Machine-learning estimates, not calculations

alpha-Al2O3, H interstitial adjacent to a Mn interstitial; surrogate hybrid DFT (HSE06); pairing energy for neutral pair from neutral constituents (energy released on pairing) 2.5 eV
monoclinic HfO2, P substitutional on Hf adjacent to a Sr substitutional on Hf; ML-predicted hybrid DFT (HSE06); pairing energy for (P(Hf)-Sr(Hf))[+] formed from P(Hf)[+] + Sr(Hf)[0] (energy released on pairing) 1.4 eV
4H-SiC, Sc substitutional on C adjacent to a F interstitial; surrogate hybrid DFT (HSE06); pairing energy for (Sc(C)-F(i))[2+] formed from Sc(C)[+] + F(i)[+] (energy released on pairing) 1.97 eV
diamond cubic Si (Fd-3m), interstitial Cl next to interstitial vanadium (V, which isn't a vacancy); ML-predicted hybrid DFT (HSE06); pairing energy for (Cl(i)-vanadium(i))[+] formed from Cl(i)[+] + vanadium(i)[0] (energy released on pairing) 1.07 eV